Q: What does ML-r²SCAN+rVV10 give for amorphous Si75H16O9 at 2.427 g/cm³ (remark: a learned potential made the glass)?
A: The modulus of elasticity in tension is 109 GPa.

Q: What does ML-DFT-r2SCAN give for amorphous Zr66W19Ni15 (remark: a learned potential made the glass; the modulus is about 15% above a fully relaxed glass's)?
A: The modulus of elasticity in tension is 80 GPa.